TmRhO3 (space group Pnma), O migration by the vacancy mechanism, charge: -2, path: the easiest; ML-HSE06 on a learned potential's paths; migration energy ΔE_m: 1.0 eV
ScZn2 (space group P63/mmc), Zn migration by the vacancy mechanism, path: the easiest; ML-r2SCAN on a learned potential's paths; migration energy ΔE_m: 0.6 eV
Pr(HF)(SbF₄)₂F (space group P2₁/m), Hᵢ diffusion, ion charge: 1, path: the easiest; ML-r2SCAN on a learned potential's paths; migration energy ΔE_m: 0.4 eV
Li₄Ta₃NbO₁₂ (space group R3), Liᵢ diffusion, ion charge: 1, path: the easiest; ML-HSE06 on a learned potential's paths; migration energy ΔE_m: 0.7 eV
Mg₈Se₇S (space group F4̄3m), Mg vacancy diffusion, ion charge: 2, path: the easiest; ML-HSE06 on a learned potential's paths; migration energy ΔE_m: 0.8 eV
Sr₄Bi₂O (space group I4/mmm), Sr vacancy diffusion, ion charge: 2, path: the easiest; ML-HSE06 on a learned potential's paths; migration energy ΔE_m: 0.8 eV
Ba₃Ga₂O₇ (space group I4/mmm), Baᵢ diffusion, ion charge: 2, path: the easiest; ML-r2SCAN+U on a learned potential's paths; migration energy ΔE_m: 0.8 eV
CuSe (space group Pnma), Cu vacancy diffusion, ion charge: 2, path: the easiest; ML-HSE06 on a learned potential's paths; migration energy ΔE_m: 0.6 eV